PoSbTe4C2N2 [C2/m], (31-1) surface
functional: ML-DFT-r2SCAN
work function: 4.62 eV